MgTiRuRh (space group F4̄3m); ML-r2SCAN; plasma frequency 5.46 eV
SrLaAl (space group Cmcm); ML-r2SCAN; plasma frequency 2.24 eV
Y₂CoNiAl₄ (space group Amm2); ML-r2SCAN; plasma frequency 3.55 eV
Sr₂PdInO₆ (space group P6₃mc); ML-r2SCAN; plasma frequency 0.91 eV
MgZn₂Al₆ (space group C2/m); ML-r2SCAN; plasma frequency 9.28 eV
Mn₇Zn (space group Fm3̄m); ML-r2SCAN; plasma frequency 4.05 eV
MgTi₆Ag₂Pd₉ (space group P6̄m2); ML-r2SCAN; plasma frequency 2.76 eV
Si₃AuZn₃ (space group Imm2); ML-r2SCAN; plasma frequency 4.72 eV